Estimates for ideal, clean interfaces

Compound; Theory; Remark; Work of separation [J/m²]
P41212 Ti5Si4(001)/P-3m1 Co2AlSi2(0001) interface; ML-r²SCAN+rVV10; -; 3.36
Fd-3m LiZn(100)/C2/m TiO(20-1) interface; ML-r²SCAN+rVV10; -; 2.02
Immm V3B4(112)/R-3m Bi2Se3(0001) interface; ML-r²SCAN+rVV10; this method failed a lab check: work of separation; 1.13
I4/mcm W2B(101)/I4/m Nb5Se4(110) interface; ML-r²SCAN+rVV10; -; 2.49
P4/mmm NbRu(110)/F-43m LiAlSi(100) interface; ML-r²SCAN+rVV10; this method failed a lab check: work of separation; 3.56
R-3m HgIn(10-14) on P-3m1 SrZn2P2(0001); ML-r²SCAN+rVV10; this method failed a lab check: work of separation; 0.87
Pnma Ni3B(010)/Fm-3m Pd(111) interface; ML-r²SCAN+rVV10; -; 4.17
I4/mcm Ni2B(101)/I4/mcm Zr2Si(101) interface; ML-r²SCAN+rVV10; -; 4.16
Sr(111)/YVO4(110) stack; ML-r²SCAN+rVV10; this method failed a lab check: a work of adhesion's change between two substrates; 1.16
Fm-3m SrCl2(110)/Fm-3m Rb2S(110) interface; ML-r²SCAN+rVV10; -; 0.46
P-6m2 WC(10-11) on F-43m BP(110); ML-r²SCAN+rVV10; this method failed a lab check: work of separation; 3.05
F-43m GaN(110)/P21/c LaTaO4(001) interface; ML-r²SCAN+rVV10; -; 1.28